crystal	symmetry	system	theory	vacuum work function [eV]
scandium gadolinium telluride (Sc4Gd2Te)	I4/mmm, no. 139	(001) facet	ML-DFT (r2SCAN)	3.14
rhodium platinum silver antimonide (RhPtAg2Sb2)	I-42d, no. 122	(101) facet	ML-r2SCAN+rVV10	4.60
Sr-Ag-Zn-In compound Sr2Ag3Zn4In	P-4m2, no. 115	(001) facet	ML-DFT (r2SCAN)	2.96
TaCu2	P63/mmc	(11-20) surface	ML-DFT (r2SCAN)	4.61